These calculated values have been blurred a little, so none is exact.

At the approximate r2SCAN+rVV10 with HSE06 band edges level, the valence offset (film less substrate) for Pna2<sub>1</sub> BiInO<sub>3</sub>(010) with an I-42d CuAlTe<sub>2</sub>(110) overlayer is about 1.97 eV.
Based on approximate r2SCAN, the migration barrier (within the (0 0 1) plane) for diffusion of interstitial argon in corundum aluminum(III) oxide (R-3c, q=0) (remark: The lowest form's or the saddle's largest moves, in the smaller cell and then in HSE06, add up to over 0.8 Å, so HSE06's value is less sure) is estimated at 1.4 eV.
In approximate HSE06, the migration barrier (in all three dimensions) associated with Ca migration by the interstitial mechanism in InP (F-43m, zinc-blende, charge +2) is 1.3 eV.
The table lists the approximate HSE06 binding energy (positive if they attract) (Fermi level at the conduction band's bottom) for Mg on Si's site next to P on Si's site in 4H-SiC (P63mc) as 0.89 eV.
Modelling B substituting for Al, Ga or In at the In<sub>0.5</sub>Al<sub>0.5</sub>P/In<sub>0.5</sub>Ga<sub>0.5</sub>P(001) interface (1.55 x 10^14 cm^-2) with approximate r2SCAN, one finds that the energy relative to the main interface site (in place of Ga, in the interior of In0.5Ga0.5P) is 0.02 eV.
Turning to migration of the Co<sub>Ta</sub>–V<sub>Ta</sub> pair in bcc elemental tantalum (Im-3m), the approximate r2SCAN solute-vacancy binding energy (positive if they attract) amounts to 0.33 eV.
Result for Cl on O's site next to interstitial F in monoclinic ZrO2 (P21/c) (remark: F_i(+1) can rearrange into a lower defect; F_i can rearrange into a lower defect), approximate PBE0 level, binding energy (positive if they attract) (Cl_O(+1) + F_i(+1) → Cl_O–F_i(+2)): about 2.14 eV.
System: BaCo on amorphous ZrO2 (remark: a learned potential made the glass; doubtful); functional: approximate r2SCAN with HSE06 band edges; hole barrier: about 4.42 eV.
For migration of the Ti<sub>Ge</sub>–V<sub>Ge</sub> pair in rutile germanium(IV) oxide (P4<sub>2</sub>/mnm, q=-4), the migration barrier (along [0 0 1]) expected from approximate r2SCAN is about 3.3 eV.
We report the approximate r2SCAN valence band offset (In0.5Ga0.5As less InP) for the interface of In0.5Ga0.5As on InP(001) as about 0.1 eV.
